Estimated by a model fitted to DFT

estimated r2SCAN+rVV10 run on Pnma Co2Si(100) on top of R-3m SrCN2(11-20) (remark: this method failed a lab check: work of separation) finished: work of separation = 1.35 J/m²
estimated r2SCAN+rVV10 run on Fm-3m Rh(100) on top of Pnnm CrB4(101) finished: work of separation = 4.76 J/m²